Surrogate-model predictions for materials that may not exist.

## C₇H₈AgN₅O₃ (space group No. 62)
ML-r2SCAN results
static ε_r: 4.81

## Sr₃Ca₃As₂IrO₁₃ (space group No. 42)
ML-PBEsol+U results
static ε_r: 18.4

## K₂Se₃ (dipotassium triselenide) (space group No. 36)
ML-r2SCAN and r2SCAN+rVV10 results
static ε_r: 8.4

## LiUF₆ (space group No. 148)
ML-r2SCAN results
static ε_r: 6.9

## NaAuHfO3 (space group C2/m)
ML-r2SCAN+U and HSE06 results
static ε_r: 11.3

## InSnTe₃ (space group No. 148)
ML-r2SCAN results
static ε_r: 19.9

## Ca₄Sc₂HgCl₂O₆F₂ (space group No. 2)
ML-r2SCAN results
static ε_r: 13.5

## Na₁₄Mg₂O₉ (space group No. 143)
ML-r2SCAN+U and HSE06 results
static ε_r: 7.5

## BaTi₆O₁₃ (barium hexatitanate) (space group No. 2)
ML-r2SCAN results
static ε_r: 49.6

## Ba₂BeAsP (space group No. 36)
ML-r2SCAN results
static ε_r: 18.0

## zinc blende cobalt monoselenide
ML-HSEsol results
static ε_r: 9.3

## Bi2MgSiO6 (space group R3)
ML-r2SCAN results
static ε_r: 35.7

## Rb2KU2O7 (space group Cmcm)
ML-r2SCAN+U and HSE06 results
static ε_r: 13.8

## AgPt₂S₃ (space group No. 164)
ML-r2SCAN results
static ε_r: 21.9

## CsAuO₂ (space group No. 63)
ML-r2SCAN results
static ε_r: 6.6

## SrFeF₆ (space group No. 2)
ML-r2SCAN+U and HSE06 results
static ε_r: 9.9